# Values estimated by a neural network for known or invented materials (not simulated directly)

BiPSe4 (P-1) by ML-r2SCAN+rVV10 => shear modulus 9.3 GPa
Cu3Co3Se8 (R-3m) by ML-r2SCAN meta-GGA => shear modulus 32.0 GPa
orthorhombic GeIrO3 (Amm2) by ML-r2SCAN meta-GGA => shear modulus 69 GPa
Rb2Ta5S9 (P2/m) by ML-r2SCAN meta-GGA => shear modulus 36.6 GPa